Rough figures, taken from calculations and perturbed at random

Compound	Symmetry	System	Theory	Location of ε(-2/-3) above the valence band edge [eV]
monoclinic HfO2	P21/c	Nb_Hf-Si_Hf complex	approximate HSE06	5.11